Surrogate-model predictions

cubic TiN(100)/Mn5Si3-type Y₅Si₃(10-10) interface
functional: estimated r²SCAN+rVV10
interface separation energy: 1.7 J/m²

hexagonal NbAu₂(11-20)/γ-Ni(111) interface
functional: estimated r²SCAN+rVV10
interface separation energy: 4.1 J/m²